A machine-learned model estimated all of the following values to approximate the stated functional; they are not calculations or measurements. Some random noise has been added.

In the ML-predicted r2SCAN+rVV10 description of CoAl(110) deposited over Cl impurities at 7.7e14 cm⁻² on C54-type TiSi₂(001) (remark: this method has passed no lab check, and failed one on pairs that react), the work of separation is 0.6 J m⁻².
In the case of the Sr(111)-on-Ta₂C(011̄1) interface carrying Ti at 3.6 atoms per nm² (remark: this method has passed no lab check, and failed one on pairs that react), the relaxed work of adhesion from ML-predicted r2SCAN+rVV10 is about 1.81 J m⁻².
What does ML-predicted r²SCAN give for the relaxed separation energy per unit area of the Pb(111)/B-terminated TaB₂(0001) stack with an amount of N equivalent to 0.57 ML between the layers (remark: not checked against measurements)? 0.8 J m⁻².
We consider the W(110)/ZrN(001) interface after the addition of Cr at 6.0 atoms per nm² (remark: this method has passed no lab check, and failed one on pairs that react), for which the ML-predicted r2SCAN+rVV10 relaxed work of separation (impurity left on the energetically preferred surface) is about 4.14 J m⁻².
Entry for the Pd(001)/baddeleyite-type HfO₂(111) junction incorporating Si at an areal density of 5.1 nm^-2 (remark: this method failed a lab check: a work of adhesion's change between two substrates): ML-predicted r2SCAN+rVV10 relaxed work of separation (impurity left on the energetically preferred surface) = 0.8 J m⁻².
Within the ML-predicted r²SCAN approximation, the work of separation (relaxed, with the impurity staying on whichever surface gives the lower energy) for Pd(001) bonded to bixbyite-type In₂O₃(110) with a sheet density of 5.5e14 C atoms per cm² in between (remark: not checked against measurements) takes the value 1.0 J m⁻².
Question: For the Sn(100)/Li₂O(111) junction incorporating 1.33 ML of C (remark: not checked against measurements), what is the work of separation in ML-predicted r²SCAN? Answer: 0.2 J m⁻².
With exchange and correlation described by ML-predicted r²SCAN, the work of separation after relaxation for the W(110)/TiC(110) stack with 1.3e15 B atoms per square centimetre between the layers (remark: not checked against measurements) is about 4.33 J m⁻².
Evaluating the relaxed work of separation (impurity left on the energetically preferred surface) for a layer of Au(111) on a substrate of TaSi₂(101̄1) with 9.0e14 atoms/cm² of Mn sandwiched between them (remark: this method has passed no lab check, and failed one on pairs that react) with ML-predicted r2SCAN+rVV10 gives 2.7 J m⁻².
